Estimates from a network trained on simulations for real and hypothetical materials

ML-r2SCAN predicts that Nb10Si7 (space group No. 69) has a B0 of 197 GPa.
ML-r2SCAN predicts that Zn9Ga4Mo8Ir2RuPt2 (space group No. 160) has a B0 of 194 GPa.